# A fitted model's guesses

| Compound | Functional | Remark | Work of separation (WoS) [J/m2] |
|---|---|---|---|
| P-3m1 Pr2O2S(0001) on Fd-3m ZnGa2O4(100) | ML-r²SCAN+rVV10 | this method failed a lab check | 1.84 |
| AgCu₂PS₄(010) [Pmn2₁]/Ba₂ZnN₂(110) [I4/mmm] | ML-r²SCAN+rVV10 | this method failed a lab check | 0.86 |